Formula	Space group	Method	Speed of longitudinal sound waves [km s⁻¹]
Zr2Y4Se3N3	R3m, #160	ML-r2SCAN	6.10
Mo6MgO13	R-3, #148	ML-r2SCAN	6.14
Al3PdCo2	P63/mmc, #194	ML-r2SCAN	6.45
ScCa7Sr3F25	Fm-3m, #225	ML-r2SCAN	6.02
Al3Y2Ge2	C2/m, #12	ML-r2SCAN	5.88
In2YCa3	P4/m, #83	ML-r2SCAN	4.02
SnTi5Sr2N7	I4/mmm, #139	ML-r2SCAN	6.75
ZrPd2As	P63/mmc, #194	ML-r2SCAN	4.84
Zn4Ir2Pr	P42/mnm, #136	ML-r2SCAN	3.91
RuZn2MgO6	R3, #146	ML-r2SCAN	6.51
In4VIrSc2	Pmma, #51	ML-r2SCAN	4.37
FeKCsFrBr3Cl3	Fm-3m, #225	ML-r2SCAN+U	2.90
Fe2Cr2Ti2GeSi	P-4m2, #115	ML-r2SCAN	6.87
Sr6S	P-31m	ML-r2SCAN	3.12
IrHf3	Immm, #71	ML-r2SCAN	3.86
Li2S2O7	Pnma, #62	ML-r2SCAN	5.16